Please note that all values here are machine-learned estimates of the indicated method's results, not actual calculations or measurements. Some random noise has been added.

For a nearest-neighbor Mo_{Si}–Ni_{Si} pair in diamond cubic silicon, the binding energy (positive if they attract) (between neutral defects) at the ML-estimated DFT-HSE06 level of theory is 0.7 eV.
At the ML-estimated DFT-HSE06 level, the trap binding energy (last interstitial only, all species neutral, positive if trapped) for an extra nitrogen atom between lattice sites trapped by a cluster of two C substituted next to a vacancy in diamond-cubic Ge (Fd-3m) is 3.93 eV.
For the As–vacancy complex (As(Ce)–V(Ce)) in ceria (CeO2), ML-estimated DFT-HSE06 gives the binding energy (positive if they attract) (between neutral defects) as 1.91 eV.
The segregation energy for tellurium at a site normally held by Si in the interfacial region of Ca (fcc)/SiGe(110) (remark: an idealized interface), according to ML-estimated DFT-r2SCAN, is -2.0 eV.
The entry for the Na interstitial paired with the Mo interstitial (Na_{i}–Mo_{i}) in tetragonal hafnium silicate (HfSiO4) (No. 141) records the ML-estimated DFT-HSE06 binding energy (positive if they attract) (between neutral defects) as about 1.0 eV.
Property: Eb (positive means attraction) for neutral pair from neutral constituents; system: N on Ge's site next to interstitial W in diamond-cubic Ge (Fd-3m); ML-estimated DFT-HSE06 value: 2.99 eV.
Density functional theory with ML-estimated DFT-r2SCAN puts the segregation energy per dopant atom for a single manganese interstitial at an interface site in the LaSn₃ (relaxed from COD 5910073)/Si(110) stack (remark: an idealized interface) at -2.1 eV.
Based on ML-estimated r2SCAN+rVV10, the relaxed work of separation (impurity left on the energetically preferred surface) for Sn(100) on FeSi-type CoSi(110) with 4.9e14 atoms/cm² of fluorine between them (remark: this method has passed no lab check, and failed one on pairs that react) is estimated at about 1.0 J/m^2.
Our ML-estimated DFT-HSE06 estimate of the binding energy (neutral pair from neutral constituents, positive = bound) for a C–Ca defect pair (C_i–Ca_Ge) in zinc-blende SiGe (ordered alloy phase) is 2.13 eV.
The entry for an interstitial sulfur atom neighboring an antimony-for-silicon substitution (S_i–Sb_Si) in zinc blende SiGe (#216, long-range-ordered alloy) records the ML-estimated DFT-HSE06 complex binding energy for neutral pair from neutral constituents (energy cost of separating the pair) as 0.72 eV.
We report the ML-estimated DFT-HSE06 association energy (positive = bound) for neutral defects for vanadium on Hf's site next to interstitial vanadium in HfSiO4 (I41/amd) as 3.4 eV.
The segregation energy (energy change on moving the dopant from inside the semiconductor to its most stable interface site) for a substitutional gallium atom placed at the HfRh-on-Si(111) interface (remark: an idealized interface), according to ML-estimated DFT-r2SCAN, is -0.5 eV.
For the nearest-neighbour pair of aluminum occupying one Te site and cadmium occupying one Te site in 1L-MoTe₂, the ML-estimated DFT-HSE06 neutral-pair binding energy is 0.9 eV.
Q: What is the ML-estimated DFT-r2SCAN work of adhesion (energy per area to part the interface into relaxed surfaces, leaving the impurity where the energy is lower) for the Ni(111)/Pt-ended delafossite-type PtCoO₂(0001) junction incorporating 0.67 ML of boron (remark: not checked against measurements)? A: 4.4 J/m^2.
According to ML-estimated DFT-r2SCAN, the interfacial dopant segregation energy for the ruthenium interstitial located at the Si(110)/TiN boundary (remark: an idealized interface) equals -2.93 eV.
The entry for the LaIr₂/Si(110) interface with interstitial zinc (remark: an idealized interface) records the ML-estimated DFT-r2SCAN interface segregation energy (referenced to the dopant inside the semiconductor, negative if the best interface site attracts it) as about -2.94 eV.
In the ML-estimated DFT-r2SCAN description of the Ag(001)/W-ended tungsten carbide-type WC(0001) junction incorporating 3.4 sulfur atoms per square nanometre (remark: not checked against measurements), the relaxed separation work is 1.0 J/m^2.
Turning to a substitutional strontium atom complexed with a substitutional chlorine atom in diamond-cubic Ge, the ML-estimated DFT-HSE06 binding energy Eb (positive means attraction) for neutral pair from neutral constituents amounts to 2.92 eV.
